README: all listed values are machine-learned estimates of what the stated method would give and should not be cited as calculations or measurements. Some random noise has been added.

Within the ML-HSE06 approximation, the E_b (neutral pair from neutral constituents, energy cost of separating the pair) for interstitial Ta next to interstitial Ti in Si2N2O (Cmc21) takes the value about 2.22 eV.
The bulk-to-interface segregation energy that ML-r2SCAN assigns to an interface between a-HfSiO4 and Si(100) containing Te at a site normally held by Si (remark: an idealized interface; a learned potential made the glass) is -0.78 eV.
The value we adopt for the ML-HSE06 pairing energy (energy released on pairing) for neutral defects of Cr on Ge's site next to Zn on Ge's site in zinc-blende SiGe (F-43m, an ordered alloy) is 0.5 eV.
Note on a single Sb atom replacing Si at the Si(100) face beneath a layer of a-B0.9Hf0.1O1.55 (remark: an idealized interface; a learned potential made the glass): segregation energy (final minus initial energy as the dopant leaves the semiconductor interior for the best interface site) with ML-r2SCAN is about -0.1 eV.
The ML-HSE06 functional places the pairing energy (neutral defects, isolated defects minus complex) for the Mn-Ga pair (Mn_Si–Ga_Si) in zinc-blende Si0.5Ge0.5 (an ordered alloy) at about 0.7 eV.
ML-HSE06 E_bind for neutral defects (positive means attraction) for an O-for-Si substitution adjacent to the Zn interstitial in zinc-blende Si0.5Ge0.5 (an ordered alloy): 2.4 eV.
Next is a bismuth–oxygen defect pair (Bi_O–O_i) in hafnium silicate (No. 141), where ML-HSE06 puts the complex binding energy (neutral pair from neutral constituents, isolated defects minus complex) at 3.2 eV.
If ML-r2SCAN+rVV10 is used for Ga(010) bonded to MgF2(100) with H at 14.3 atoms per nm² in between (remark: this method failed a lab check: a work of adhesion's change between two substrates), the resulting relaxed work of adhesion is about 0.3 J/m².
ML-r2SCAN puts the interface segregation energy for the Sn_Si substitutional defect at the buried interface of TaNi3-covered Si(100) (remark: an idealized interface) at -0.3 eV.
If you need the interfacial segregation energy for substitutional Be at the boundary between Si(100) and a film of Nb (remark: an idealized interface), ML-r2SCAN gives -2.2 eV.
Density functional theory with ML-r2SCAN puts the interfacial segregation energy for S at an interstitial site where Pt meets Ge(110) (remark: an idealized interface) at about -3.1 eV.
In ML-HSE06, the pair binding energy (neutral pair from neutral constituents, energy released on pairing) associated with Zr on Ge's site next to interstitial S in zinc-blende SiGe (F-43m, an ordered alloy) is about 2.68 eV.
[ML-r2SCAN] The relaxed work of separation (impurity left on the energetically preferred surface) for an interface holding H at 9.2 atoms per nm² between W(110) and Y2SiO5(-111) (remark: not checked against measurements) is about 0.6 J/m².
Note that the ML-HSE06 interstitial binding energy (relative to the existing neutral cluster and a distant neutral interstitial, positive if bound) for interstitial W added to a monovacancy with two C substituted in its first shell in Ge is about 5.0 eV.
When a defect pair of an antimony-on-arsenic substitution and interstitial iron (Sb_As–Fe_i) in cubic BAs is treated with ML-HSE06, the complex binding energy for neutral pair from neutral constituents (positive if bound) is about 0.7 eV.
ML-r2SCAN+rVV10 relaxed work of adhesion for the Cd(0001)/LaOBr(001) boundary decorated with 0.83 ML of Cl (remark: this method failed a lab check: a work of adhesion's change between two substrates): 0.5 J/m².
The bulk-to-interface segregation energy obtained with ML-r2SCAN for a single Ti interstitial at the junction of LaSi2 (ThSi2 type) and SiGe(100) (remark: an idealized interface) is -2.0 eV.
